Surrogate-model predictions

Crystal  Functional  Remark  Result
Ba2ZnBi2(010) [Ibam]/CsCuO(100) [Cmcm] interface  estimated r2SCAN+rVV10  -  work of separation per unit area 0.5 J m⁻²
TaMoN(001) [P4/nmm]/BaWO4(001) [I4_1/a] interface  estimated r2SCAN+rVV10  this method failed a lab check: work of separation  work of separation per unit area 1.1 J m⁻²
Cs2O(0001) [R-3m]/AgYTe2(101) [P-42_1m] interface  estimated r2SCAN+rVV10  -  work of separation per unit area 0.3 J m⁻²
BaMoO3(110) [Pm-3m]/Ca2SnO4(010) [Pbam] interface  estimated r2SCAN+rVV10  this method failed a lab check: work of separation  work of separation per unit area 2.1 J m⁻²
IrGe(011) [Pnma]/TiAl3(001) [I4/mmm] interface  estimated r2SCAN+rVV10  -  work of separation per unit area 3.2 J m⁻²
Hf2Si(001) [I4/mcm]/ScB2(10-11) [P6/mmm] interface  estimated r2SCAN+rVV10  -  work of separation per unit area 4.1 J m⁻²
FeNi(001) [P4/mmm]/MoP(0001) [P-6m2] interface  estimated r2SCAN+rVV10  -  work of separation per unit area 4.9 J m⁻²
interface between Cr(110) and MoO3(100) (molybdite structure)  estimated r2SCAN+rVV10  this method failed a lab check: a work of adhesion's change between two substrates  interface separation energy 2.3 J m⁻²
FeAs2(010) [Pnnm]/SrGeTeO6(11-20) [P312] interface  estimated r2SCAN+rVV10  -  work of separation per unit area 1.5 J m⁻²
Fm-3m Rh(111) on Pnma Cr3C2(100)  estimated r2SCAN+rVV10  -  work of separation per unit area 5.3 J m⁻²
interface between Pd(111) and B-terminated ZrB2(0001) (aluminium diboride structure)  estimated r2SCAN+rVV10  this method has passed no lab check, and failed one on pairs that react  interface separation energy 4.7 J m⁻²
Mn2Au(110) [I4/mmm]/Nb3Te(111) [Pm-3n] interface  estimated r2SCAN+rVV10  -  work of separation per unit area 2.9 J m⁻²
C2/m CuAl(10-1) on Pnma BaH2(001)  estimated r2SCAN+rVV10  this method failed a lab check: work of separation  work of separation per unit area 1.2 J m⁻²
Ag2ZnSnS4(001) [I-42m]/NiCl2(0001) [R-3m] interface  estimated r2SCAN+rVV10  -  work of separation per unit area 0.3 J m⁻²
Ag(110) [Fm-3m]/K2S3(100) [Cmc2_1] interface  estimated r2SCAN+rVV10  this method failed a lab check: work of separation  work of separation per unit area 0.7 J m⁻²
TiSi(110) [Pnma]/Dy2O2Te(102) [I4/mmm] interface  estimated r2SCAN+rVV10  this method failed a lab check: work of separation  work of separation per unit area 1.3 J m⁻²
Fm-3m ZrN(100) on Pm-3m FeRh(100)  estimated r2SCAN+rVV10  -  work of separation per unit area 3.1 J m⁻²
Ta3AlC2(0001) [P6_3/mmc]/YbSi2(10-11) [P6/mmm] interface  estimated r2SCAN+rVV10  -  work of separation per unit area 3.6 J m⁻²
Ca3PN(110) [Pm-3m]/Ag2O(110) [Pn-3m] interface  estimated r2SCAN+rVV10  -  work of separation per unit area 2.4 J m⁻²
CuAl(10-1) [C2/m]/NbP(101) [I4_1md] interface  estimated r2SCAN+rVV10  -  work of separation per unit area 2.7 J m⁻²
PtGe2(110) [Pnnm]/BaTiO3(100) [Amm2] interface  estimated r2SCAN+rVV10  this method failed a lab check: work of separation  work of separation per unit area 0.9 J m⁻²
Ag2GeS3(100) [Cmc2_1]/ScPtSb(110) [F-43m] interface  estimated r2SCAN+rVV10  -  work of separation per unit area 1.2 J m⁻²
Zr(0001) [P6_3/mmc]/Tm(10-11) [P6_3/mmc] interface  estimated r2SCAN+rVV10  -  work of separation per unit area 2.8 J m⁻²
ThP(100) [Fm-3m]/MgAg(100) [Pm-3m] interface  estimated r2SCAN+rVV10  -  work of separation per unit area 1.5 J m⁻²
TaSe3(10-1) [P2_1/m]/Hf2S(0001) [P6_3/mmc] interface  estimated r2SCAN+rVV10  -  work of separation per unit area 3.1 J m⁻²
interface between Sn(100) and Ca-terminated CaZrO3(010) (orthorhombic perovskite structure)  estimated r2SCAN+rVV10  this method failed a lab check: a work of adhesion's change between two substrates  interface separation energy 0.7 J m⁻²
NdAlO3(0001) [R-3c]/GaN(10-10) [P6_3mc] interface  estimated r2SCAN+rVV10  -  work of separation per unit area 1.8 J m⁻²
Ca3VN3(010) [Cmcm]/ZnGeO3(0001) [R-3] interface  estimated r2SCAN+rVV10  -  work of separation per unit area 2 J m⁻²
interface between Nb(110) and SnO2(110) (rutile structure)  estimated r2SCAN+rVV10  this method failed a lab check: a work of adhesion's change between two substrates  interface separation energy 3 J m⁻²
LaPd3(111) [Pm-3m]/CeO2(111) [Fm-3m] interface  estimated r2SCAN+rVV10  this method failed a lab check: work of separation  work of separation per unit area 1.3 J m⁻²
RuO2(110) [P4_2/mnm]/NbPd3(001) [I4/mmm] interface  estimated r2SCAN+rVV10  -  work of separation per unit area 3.9 J m⁻²
Co2Si(101) [Pnma]/RbCaF3(100) [Pm-3m] interface  estimated r2SCAN+rVV10  this method failed a lab check: work of separation  work of separation per unit area 0.8 J m⁻²